Estimated by a model fitted to DFT

Task: estimate the ML-estimated r²SCAN+rVV10 result for F-43m ZnTe(111)B on P63/mmc BN(0001).
Answer: work of separation per unit area 0.26 J m-2

Q: What does ML-estimated r²SCAN+rVV10 give for MgPd (100) (Pm-3m) on MgI2 (0001) (P-3m1) (remark: this method failed a lab check: work of separation)?
A: The work of separation per unit area is 0.62 J m-2.